* tetragonal LuAl3O6 (space group No. 137), zirconium atom occupying a lutetium lattice site, at the defect's most favorable μ limit: ML-r2SCAN with HSE06 band edges (remark: further charges may be stable) defect formation energy at mid-gap -0.3 eV
* monoclinic Bi2AsS2 (space group No. 12), carbon atom occupying a sulfur lattice site, at the defect's most favorable μ limit: ML-r2SCAN+rVV10 with HSE06 band edges (remark: further charges may be stable) defect formation energy at mid-gap 3.4 eV